Calculated results with some random noise added

1. wurtzite GaN, Cd_Ga-V_Ga pair: approximate HSE06 (remark: Cd_Ga–v_Ga(+1) can rearrange into a lower defect; the host may rearrange around Cd_Ga–v_Ga(+1); Cd_Ga–v_Ga can rearrange into a lower defect) binding energy (positive if they attract) (Cd_Ga(0) + v_Ga(+1) → Cd_Ga–v_Ga(+1)) 1.64 eV
2. beta-Ga2O3 [C2/m], C atom occupying an O site next to Zr substituting for Ga: approximate HSE06 fixed-charge binding energy (q = +1) -0.48 eV
3. 4H-SiC, one Sc atom in place of a host Si atom next to the C_Si substitutional defect: approximate HSE06 complex binding energy for total charge +1 0.47 eV
4. α-quartz SiO2, one H atom in an interstitial position in the first coordination shell of a vacant Si site: approximate HSE06 neutral binding energy 5.29 eV
5. InGaZnO4 [P2/m], vacancy of Zn next to a vacancy of Zn, an ordered alloy: approximate HSE06 (remark: v_Zn–v_Zn(-4) may not be converged; v_Zn–v_Zn can rearrange into a lower defect) binding energy (positive if they attract) (v_Zn(-2) + v_Zn(-2) → v_Zn–v_Zn(-4)) -1.31 eV
6. polar orthorhombic HfO2, Al_Hf-V_O complex: approximate HSE06 binding energy (positive if they attract) (Al_Hf(-1) + v_O(-2) → Al_Hf–v_O(-3)) -0.02 eV
7. wurtzite AlN [P63mc], N_i defect adjacent to the Ga-on-Al substitution: approximate HSE06 binding energy (positive if they attract) (Ga_Al(0) + N_i(+2) → Ga_Al–N_i(+2)) 0.06 eV
8. monoclinic ZrO2, substitutional Ti on the Zr sublattice paired with a vacancy on the Zr site: approximate HSE06 (remark: the host may rearrange around Ti_Zr–v_Zr(-2); Ti_Zr–v_Zr can rearrange into a lower defect; the host may rearrange around v_Zr(-2); v_Zr can rearrange into a lower defect) binding energy of the -2 complex 0.71 eV
9. α-Al2O3, complex of a N atom occupying an O site and the Al vacancy: approximate HSE06 (remark: N_O–v_Al(+2) can rearrange into a lower defect; N_O–v_Al can rearrange into a lower defect; v_Al can rearrange into a lower defect) pair binding energy (N_O(+2) + v_Al(0) → N_O–v_Al(+2)) 5.11 eV
10. silicon, Sb_Si substitutional defect and the Pt_Si substitutional defect side by side: approximate HSE06 binding energy (positive if they attract) (Pt_Si(-1) + Sb_Si(+1) → Pt_Si–Sb_Si(0)) 0.66 eV
11. zinc-blende GaAs [F-43m], nearest-neighbor pair of a Cu_Ga substitution and substitutional Be on the Ga sublattice: approximate HSE06 binding energy (positive if they attract) (Be_Ga(-1) + Cu_Ga(0) + h⁺ → Be_Ga–Cu_Ga(0)) 0.03 eV